Formula	Symmetry	Functional	Mean electron mass [m_e]
Sr2TiS(PS4)2	Cc	ML-r²SCAN	4
K3YCe2S6	C2/m	ML-r²SCAN+rVV10	1.5
Y2MgZn2SnO8	P-1	ML-r²SCAN, without spin-orbit coupling, over all directions	0.4
HgTi(SbO4)2	C2/m	ML-r²SCAN	0.5
ScAlTeO6	P-31c	ML-r²SCAN	1.3
Ni2Bi3NO9	P42/mbc	ML-r²SCAN+U	0.8
C26H20As2O6	P-1	ML-r²SCAN+rVV10	6
Li2La2Bi6Te3Se10	P3121	ML-HSE06 with spin-orbit coupling where it matters, over all directions	0.23
SrYLiS3	C2/m	ML-r²SCAN	0.5
SrTeS3	Pna21	ML-r²SCAN+rVV10, without spin-orbit coupling, over all directions	0.7
Y(TeO3)F	R3m	ML-r²SCAN	1.1
Y7PtI12	R-3	ML-r²SCAN+rVV10	1.5
YBiCaO4	C2/m	ML-r²SCAN	0.8
LiSbSe2	R-3	ML-r²SCAN+rVV10	0.4
Sb2O(SO4)(SeO3)	P-1	ML-r²SCAN	1.7
Sr2Ca5Pr2As4O20	Pnma	ML-r²SCAN	0.5